Surrogate-model predictions for materials that may not exist:

melt-quenched amorphous SiKOx (Si:K = 82:18) by ML-r²SCAN (remark: a learned potential made the glass) => static dielectric constant 4.92
melt-quenched amorphous TiSiHfOx (Ti:Si:Hf = 59:38:3) by ML-r²SCAN (remark: a learned potential made the glass) => static dielectric constant 12.6
melt-quenched amorphous Ag–Si–Se–S (11 at.% Ag, 54 at.% Si, 24 at.% Se and 11 at.% S) by ML-r²SCAN (remark: a learned potential made the glass) => static dielectric constant 14.0
melt-quenched amorphous Zn0.57W0.25Ge0.18Ox by ML-r²SCAN (remark: a learned potential made the glass) => static dielectric constant 11.4
amorphous In27Ge9Te31Se33 by ML-r²SCAN (remark: a learned potential made the glass) => static dielectric constant 20.7
amorphous Ga74Cu21La5 oxide by ML-r²SCAN (remark: a learned potential made the glass) => static dielectric constant 12.5
melt-quenched amorphous Zr-Si-O-N (cation ratio Zr:Si = 52:48, N/(N+O) = 0.15) by ML-r²SCAN (remark: a learned potential made the glass) => static dielectric constant 13.1
melt-quenched amorphous Ba–Pb–Se (20 at.% Ba, 5 at.% Pb and 75 at.% Se) by ML-r²SCAN (remark: a learned potential made the glass) => static dielectric constant 15.4
amorphous Hf52B21Al16Lu11 oxide by ML-r²SCAN (remark: a learned potential made the glass) => static dielectric constant 13.8
melt-quenched amorphous silicon-carbon (58 at.% Si and 42 at.% C, 2.449 g/cm3) by ML-r²SCAN (remark: a learned potential made the glass) => static dielectric constant 14.6
melt-quenched amorphous Ge–Se–S (16 at.% Ge, 76 at.% Se and 8 at.% S) by ML-r²SCAN (remark: a learned potential made the glass) => static dielectric constant 7.6
melt-quenched amorphous Sn0.39Zn0.22Si0.2Ga0.19Ox by ML-r²SCAN (remark: a learned potential made the glass) => static dielectric constant 11.4
melt-quenched amorphous Mg0.42Al0.37B0.12Si0.09Ox by ML-r²SCAN (remark: a learned potential made the glass) => static dielectric constant 8.0
melt-quenched amorphous Hf0.48Nb0.34La0.18Ox by ML-r²SCAN (remark: a learned potential made the glass) => static dielectric constant 21.1
melt-quenched amorphous Ti–Si–N–O (29 at.% Ti, 51 at.% Si, 10 at.% N and 10 at.% O, 2.235 g/cm3) by ML-r²SCAN (remark: a learned potential made the glass) => static dielectric constant 17.2
amorphous Si68Al32 oxynitride with 5% N by ML-r²SCAN (remark: a learned potential made the glass) => static dielectric constant 4.99
melt-quenched amorphous Sn0.34Si0.29In0.24Sr0.13Ox by ML-r²SCAN (remark: a learned potential made the glass) => static dielectric constant 11.3
melt-quenched amorphous Ti0.62Nb0.2La0.18Ox by ML-r²SCAN (remark: a learned potential made the glass) => static dielectric constant 28.8
melt-quenched amorphous InZnSnGaOx (In:Zn:Sn:Ga = 78:9:7:6) by ML-r²SCAN (remark: a learned potential made the glass) => static dielectric constant 15.7
amorphous In59Cr23Si18 oxide by ML-r²SCAN (remark: a learned potential made the glass) => static dielectric constant 13.4
amorphous Si38N43C19 at 2.580 g/cm³ by ML-r²SCAN (remark: a learned potential made the glass) => static dielectric constant 8.7
melt-quenched amorphous Si-Al-O-N (cation ratio Si:Al = 50:50, N/(N+O) = 0.19) by ML-r²SCAN (remark: a learned potential made the glass) => static dielectric constant 6.90
melt-quenched amorphous SiZrTiOx (Si:Zr:Ti = 57:30:13) by ML-r²SCAN (remark: a learned potential made the glass) => static dielectric constant 8.6
melt-quenched amorphous Zn0.45Ge0.28W0.17Ga0.1Ox by ML-r²SCAN (remark: a learned potential made the glass) => static dielectric constant 10.8